Estimates for ideal, clean interfaces

formula & method & remark & work of separation W_sep [J/m²] \\
\hline
P63/mcm Y5Ge3(0001)/P63/mmc Li3P(10-10) interface & surrogate r2SCAN+rVV10 & this method failed a lab check: work of separation & 1.52 \\
I4/mmm ZrAl3(101)/P-3m1 Ta2C(0001) interface & surrogate r2SCAN+rVV10 & - & 3.97 \\
F-43m BeSe(110)/Cmm2 V2MoO8(010) interface & surrogate r2SCAN+rVV10 & - & 1.01 \\
Fm-3m Ir(111)/R-3m Ba3As2O8(0001) interface & surrogate r2SCAN+rVV10 & this method failed a lab check: work of separation & 0.58 \\
P-6m2 LiPd(0001) on I4/mmm TiGa3(001) & surrogate r2SCAN+rVV10 & - & 3.18 \\
Fm-3m Cu(100) on P-43m Cu3NbS4(100) & surrogate r2SCAN+rVV10 & this method failed a lab check: work of separation & 1.1 \\
Im-3m Mo(110) on Pnma Ca3SiO(110) & surrogate r2SCAN+rVV10 & this method failed a lab check: work of separation & 1.97 \\
P63/mmc PdTe(10-10) on P63/mmc MoS2(0001) & surrogate r2SCAN+rVV10 & this method failed a lab check: work of separation & 0.28 \\